# Surrogate-model predictions for possibly hypothetical materials (not calculations)

1. Mg4AgIn3 (space group #123): ML-DFT (r2SCAN) minimum reflectance of the dip 78 %
2. TaGa4Ag2Pd13 (space group C2/m): ML-DFT (r2SCAN) minimum reflectance of the dip 56 %
3. La4AlZnGe6Ru8 (space group #6): ML-DFT (r2SCAN) minimum reflectance of the dip 43 %
4. Ba3Zn2In2 (space group C2/m): ML-DFT (r2SCAN) minimum reflectance of the dip 39 %
5. TaCoAu (space group #194): ML-DFT (r2SCAN) minimum reflectance of the dip 52 %
6. V4ZnCrNi9B6 (space group Pmmm): ML-DFT (r2SCAN) minimum reflectance of the dip 50 %
7. TiNb2Y (space group #123): ML-DFT (r2SCAN) minimum reflectance of the dip 50 %
8. CrCo4 (space group #69): ML-DFT (r2SCAN) minimum reflectance of the dip 60 %
9. Ca3Ir4Ge4 (space group #217): ML-DFT (r2SCAN) minimum reflectance of the dip 33 %
10. Mn2Pt9Sb (space group #123): ML-DFT (r2SCAN) minimum reflectance of the dip 58 %
11. Sr5ScAlIn12Ir7 (space group #115): ML-DFT (r2SCAN) minimum reflectance of the dip 47 %
12. SnNiRuSi (space group #216): ML-DFT (r2SCAN) minimum reflectance of the dip 42 %
13. Ba2Co3PdAs4 (space group #115): ML-DFT (r2SCAN) minimum reflectance of the dip 29 %
14. Ba2Ra6Lu3ScO16 (space group #119): ML-DFT (r2SCAN) minimum reflectance of the dip 3 %
15. Pd2HfSb (space group #194): ML-DFT (r2SCAN) minimum reflectance of the dip 41 %
16. ScPd2Sn (space group #225): ML-DFT (r2SCAN) minimum reflectance of the dip 30 %